{"compound": "CaZn2Se3", "space_group": "Cc", "method": "ML-r2SCAN and PBEsol+U", "ε_inf": 5.8}
{"compound": "RbZn2BO3Cl2", "space_group": "R32", "system": "zinc-site lithium", "method": "ML-HSE06 hybrid DFT", "remark": "further charges may be stable", "transition level ε(0/−1) measured from the VBM [eV]": 0.9}